Output of a DFT surrogate for materials that may not exist

Calculations on orthorhombic TeOI2 (space group Pca21) with ML-r2SCAN+rVV10 shifted to the HSE06 gap yield an index of refraction n for 589 nm light of 3.17.

With ML-r2SCAN+U+rVV10 shifted to the HSE06 gap, we obtain for monoclinic NH4Co(HCO2)Br2 (space group C2/c) an index of refraction n for 589 nm light of 1.77.

Calculations on monoclinic Ba6Rh2AsI3 (space group C2/m) with ML-r2SCAN+rVV10 shifted to the HSE06 gap yield an index of refraction n for 589 nm light of 3.54.

Calculations on monoclinic YSmO3 (space group P21/m) with ML-r2SCAN shifted to the HSE06 gap with spin–orbit coupling yield an index of refraction n for 589 nm light of 1.95.

Calculations on monoclinic RaFe2(SeO3)4 (space group P2/m) with ML-r2SCAN+U shifted to the HSE06 gap yield an index of refraction n for 589 nm light of 1.99.

With ML-r2SCAN shifted to the HSE06 gap, we obtain for monoclinic CaBiGa3OS6 (space group P21) an index of refraction n for 589 nm light of 2.54.

With ML-r2SCAN+rVV10 shifted to the HSE06 gap, we obtain for tetragonal Rb4Y2Mg10SbP8N (space group P-4m2) an index of refraction n for 589 nm light of 2.96.

Calculations on hexagonal Er3AgSnS7 (space group P63) with ML-r2SCAN shifted to the HSE06 gap yield an index of refraction n for 589 nm light of 2.79.

With ML-r2SCAN+rVV10 shifted to the HSE06 gap, we obtain for monoclinic DySb3Se6 (space group P21/m) an index of refraction n for 589 nm light of 4.34.

With ML-r2SCAN shifted to the HSE06 gap, we obtain for orthorhombic RaGe2O2N2 (space group Pbcn) an index of refraction n for 589 nm light of 1.99.

With ML-r2SCAN+rVV10 shifted to the HSE06 gap, we obtain for orthorhombic MgLaCuSeS2 (space group Cmcm) an index of refraction n for 589 nm light of 2.76.

Calculations on orthorhombic Cs2GeTe4 (space group Pnma) with ML-r2SCAN+rVV10 shifted to the HSE06 gap yield an index of refraction n for 589 nm light of 3.34.

Calculations on orthorhombic ordered Cs0.5Li0.5HBr2 (space group I222) with ML-r2SCAN+rVV10 shifted to the HSE06 gap yield an index of refraction n for 589 nm light of 1.71.

Calculations on monoclinic Sr3Pr3EuCCl13 (space group P2/m) with ML-r2SCAN+rVV10 shifted to the HSE06 gap yield an index of refraction n for 589 nm light of 1.91.

Calculations on garnet-type Ca3In2Si3O12 with ML-r2SCAN shifted to the HSE06 gap with spin–orbit coupling yield an index of refraction n for 589 nm light of 1.78.

Calculations on monoclinic Ca2BN2Cl (space group P21/m) with ML-r2SCAN shifted to the HSE06 gap yield an index of refraction n for 589 nm light of 1.91.

With ML-r2SCAN+U shifted to the HSE06 gap, we obtain for monoclinic Sm2NiPbO6 (space group C2/m) an index of refraction n for 589 nm light of 2.29.

Calculations on MgFeCrO4 (space group Imma) with ML-r2SCAN shifted to the HSE06 gap yield an index of refraction n for 589 nm light of 2.11.

With ML-r2SCAN+U+rVV10 shifted to the HSE06 gap, we obtain for tetragonal K2FeCl4 (space group I4/mmm) an index of refraction n for 589 nm light of 1.70.

With ML-r2SCAN+rVV10 shifted to the HSE06 gap, we obtain for trigonal Li2CaSe2 (space group P-3m1) an index of refraction n for 589 nm light of 2.24.

Calculations on tetragonal LiSr2ReO6 (space group I41md) with ML-r2SCAN shifted to the HSE06 gap yield an index of refraction n for 589 nm light of 2.27.

With ML-r2SCAN+U shifted to the HSE06 gap, we obtain for triclinic Ba5La5CuCa4O20 (space group P1) an index of refraction n for 589 nm light of 2.24.

With ML-r2SCAN shifted to the HSE06 gap, we obtain for triclinic Na6Cu9(SbO4)8 (space group P-1) an index of refraction n for 589 nm light of 1.97.

Calculations on monoclinic zinc diphosphate (space group C2) with ML-r2SCAN shifted to the HSE06 gap yield an index of refraction n for 589 nm light of 1.64.